Estimates, from a fitted model

Columns: ML-estimated direct energy gap [electronvolts]; ML-estimated bulk modulus [GPa]; ML-estimated atomic volume Ω [Å³]; ML-estimated band gap [eV]
GeO (germanium monoxide): 3.17, 40, 15.04, 2.0
Cs2O8Sn2Sr3: 4.33, 75, 17.69, 3.9
Nd3Ge2IO8: 4.75, 100, 15.86, 4.2
Ba0.79Sr0.21ZrO3: 4.98, 150, 14.59, 5.0
Al1.7Ga0.3O3: 7.94, 240, 8.84, 8.0
Rb2AgTbBr1.1I4.9: 3.32, 16, 40.0, 3.2
Sr2H8PtO8: 3.93, 52, 9.67, 3.1
Li2S2O7: 8.26, 28, 11.92, 8.2
cubic Yb2CaSe4 [Fd-3m, No. 227]: 1.49, 58, 27.1, 2.0
AuLi2C2: 2.10, 41, 14.84, 2.0
Tl2In2TeS3: 1.94, 29, 27.1, 1.9
Cd6As5S: 0.73, 58, 23.9, 0.60
Cu0.127Ag0.508Ga0.6Si0.39Se2: 2.39, 46, 23.7, 2.3
Al0.0257Ga0.0003Ge0.966Sb0.008: 0.79, 68, 22.9, 0.70
SrHoCuO3: 3.76, 100, 15.78, 3.4
MgTe0.9Sb0.1: 2.75, 38, 32.5, 2.8